Estimates, from a fitted model

For each compound: ML-estimated Debye temperature [kelvins]; ML-estimated melting point [K]; ML-estimated compression modulus [gigapascals]
Ge₃MoNd 280 1563 110
Ag₂P₂S 224 1036 63
GeInNa 208 798 34
TmMgAl2 372 1341 68
tetragonal CoLaSi₃ (I4mm) 457 1634 110
tetragonal GaPt₇ (I4/mmm) 232 1669 270
La₃Ni₂B₂N₂.₇₈₄Ir₀.₁₁₆ 319 1787 140
Nb₀.₁₂Ni₀.₈₈ 429 1635 200
RhSn2S 253 1224 100
tetragonal AsPtYb (I4₁md) 204 1708 120
CuO₉Si₃Zr 535 1820 100
EuSn₄ 181 883 48
Hf₀.₀₅₂Pt₀.₉₄₈ 238 1974 280
AlErGa 318 1542 77
TiZr2 (Fd-3m) 263 1681 90
BaBi2Rh 166 1276 54
Tb5P12Ir19 290 2007 230
As₁₂Co₄Ho 393 1379 120
Ni0.94Mn0.06 453 1643 190
Hf₀.₇₈₂Zr₀.₁₃₈Se 307 2189 120
Ti₀.₁₈Sn₀.₈₂S 247 1009 37
cubic AlGe (P2₁3) 359 809 71
Li0.88Nb3O0.84N3.16 463 2213 230
BaGa₂Pt₂ 193 1407 80